# Approximate values from a learned model for possibly hypothetical materials (not calculations)

Pd4Zn2Co5 [#10]
functional: ML-DFT-r2SCAN
v_t: 2.46 km/s

RhTiGa2 [P4/mmm]
functional: ML-DFT-r2SCAN
v_t: 2.83 km/s

Y2HfRh3As3 [#38]
functional: ML-DFT-r2SCAN
v_t: 2.62 km/s

Zr4Ga3 [#191]
functional: ML-DFT-r2SCAN
v_t: 3.53 km/s

C13H11Br2NO [#2]
functional: ML-DFT-r2SCAN
v_t: 1.70 km/s

MoPd6Sn [#123]
functional: ML-DFT-r2SCAN
v_t: 2.47 km/s

CaYInAl [Amm2]
functional: ML-DFT-r2SCAN
v_t: 2.83 km/s

SnIrSe4 [C2/m]
functional: ML-r2SCAN+rVV10
v_t: 1.61 km/s

Ca2Mn9O13 [#55]
functional: ML-r2SCAN+U
v_t: 3.58 km/s

K2Mo9N12 [P-31m]
functional: ML-DFT-r2SCAN
v_t: 3.86 km/s

Zr3Rh2PdAl3 [P-62m]
functional: ML-DFT-r2SCAN
v_t: 2.84 km/s

Ta4CTe2 [#12]
functional: ML-r2SCAN+rVV10
v_t: 2.19 km/s

CeB2Ir4 [P-3]
functional: ML-DFT-r2SCAN
v_t: 2.53 km/s

Cs3AuO [P63/mmc]
functional: ML-DFT-r2SCAN
v_t: 0.993 km/s

Cs2NaHoCl6 [#225]
functional: ML-r2SCAN+rVV10
v_t: 1.96 km/s

CaAu2Ge2 [#59]
functional: ML-DFT-r2SCAN
v_t: 1.47 km/s

Mn2VRh [#123]
functional: ML-DFT-r2SCAN
v_t: 3.23 km/s

AgZnPS4 [#33]
functional: ML-DFT-r2SCAN
v_t: 2.40 km/s

LaY2P2Ru2Se4 [I-4m2]
functional: ML-DFT-r2SCAN
v_t: 2.73 km/s

La5TiGe6 [Cmmm]
functional: ML-DFT-r2SCAN
v_t: 2.38 km/s

Ni2RhBi4 [C2/m]
functional: ML-DFT-r2SCAN
v_t: 1.79 km/s

TiZrZn2Al [Amm2]
functional: ML-DFT-r2SCAN
v_t: 3.46 km/s

Ca4ScCo8Si4C2 [#164]
functional: ML-DFT-r2SCAN
v_t: 3.70 km/s

Sc3GaSi2F4 [P-43m]
functional: ML-r2SCAN+rVV10
v_t: 3.11 km/s

ScCoBi [#216]
functional: ML-DFT-r2SCAN
v_t: 2.38 km/s

PrPtSn [#189]
functional: ML-DFT-r2SCAN
v_t: 2.18 km/s

Sr2HfTiAs4 [P2/m]
functional: ML-DFT-r2SCAN
v_t: 2.75 km/s

YGe2Rh2 [#127]
functional: ML-DFT-r2SCAN
v_t: 2.59 km/s

Ti2SiAsSe2 [#115]
functional: ML-r2SCAN+rVV10
v_t: 3.10 km/s

Mn2PtO6 [#58]
functional: ML-DFT-r2SCAN
v_t: 3.82 km/s

Ag2BiSnTe4 [#10]
functional: ML-r2SCAN+rVV10
v_t: 1.77 km/s

CuMgGa4S8 [#160]
functional: ML-DFT-r2SCAN
v_t: 2.82 km/s